Machine-learning estimates, not calculations

Q: What does ML-predicted r2SCAN+rVV10 give for HgCdO2(100) covered by Pd2Ge(10-10) (remark: this method failed a lab check: work of separation)?
A: The work of separation is 1.83 J/m².

Q: What does ML-predicted r2SCAN+rVV10 give for Ba2SnO4(001) covered by MoSi2(101) (remark: this method failed a lab check: work of separation)?
A: The work of separation is 1.34 J/m².

Task: estimate the ML-predicted r2SCAN+rVV10 result for Cd(0001) covered by CuSe2(101).
Answer: work of separation 0.75 J/m²

Q: What does ML-predicted r2SCAN+rVV10 give for La4Ti3O12(0001) covered by CaF2(111)?
A: The work of separation is 0.61 J/m².

Q: What does ML-predicted r2SCAN+rVV10 give for scheelite-structured CaMoO4(001) covered by Sb(0001) (remark: this method failed a lab check: a work of adhesion's change between two substrates)?
A: The work of separation is 0.26 J/m².

Task: estimate the ML-predicted r2SCAN+rVV10 result for rock salt-structured LiCl(110) covered by CuZn(110) (remark: this method failed a lab check: a work of adhesion's change between two substrates).
Answer: work of separation 0.41 J/m²

Task: estimate the ML-predicted r2SCAN+rVV10 result for CuBS2(110) covered by TiSe(10-10) (remark: this method failed a lab check: work of separation).
Answer: work of separation 0.62 J/m²

Q: What does ML-predicted r2SCAN+rVV10 give for Pt(111) covered by Co2Si(100)?
A: The work of separation is 4.19 J/m².